{"compound": "Sr3YCo2O9", "space_group": "P-3m1", "method": "ML-r2SCAN+U", "elastic constant (C33) [GPa]": 257}
{"compound": "BaSrCr2MoO11", "space_group": "Pca21", "method": "ML-r²SCAN", "elastic constant (C33) [GPa]": 81}
{"compound": "ScMgCo", "space_group": "Imma", "method": "ML-r²SCAN", "elastic constant (C33) [GPa]": 110}
{"compound": "Gd2Ti4O11", "space_group": "C2/c", "method": "ML-r²SCAN", "elastic constant (C33) [GPa]": 266}
{"compound": "SrAu2In5", "space_group": "Immm", "method": "ML-r²SCAN", "elastic constant (C33) [GPa]": 90}
{"compound": "C10H16CdN6NiO2", "space_group": "C2/c", "method": "ML-r2SCAN+rVV10", "elastic constant (C33) [GPa]": 21}
{"compound": "Sr8Mn3GeO16", "space_group": "I4/mmm", "method": "ML-r2SCAN+U", "elastic constant (C33) [GPa]": 253}
{"compound": "HoNiAl2", "space_group": "P-31m", "method": "ML-r²SCAN", "elastic constant (C33) [GPa]": 159}
{"compound": "Mg7I18", "space_group": "P-1", "method": "ML-r2SCAN+U", "elastic constant (C33) [GPa]": 27}
{"compound": "HfZrCSb", "space_group": "P63mc", "method": "ML-r²SCAN", "elastic constant (C33) [GPa]": 252}
{"compound": "La3GaO6", "space_group": "Cmc21", "method": "ML-r²SCAN", "elastic constant (C33) [GPa]": 233}
{"compound": "SrLaAsSe", "space_group": "R3m", "method": "ML-r2SCAN+rVV10", "elastic constant (C33) [GPa]": 92}
{"compound": "CsLuSe2", "space_group": "Cc", "method": "ML-r2SCAN+rVV10", "elastic constant (C33) [GPa]": 73}
{"compound": "Sc3ZnGa2", "space_group": "P4/mmm", "method": "ML-r²SCAN", "elastic constant (C33) [GPa]": 112}
{"compound": "Mo2ZrB2", "space_group": "R-3m", "method": "ML-r²SCAN", "elastic constant (C33) [GPa]": 437}
{"compound": "Ba3AcScS6", "space_group": "R-3c", "method": "ML-r2SCAN+rVV10", "elastic constant (C33) [GPa]": 121}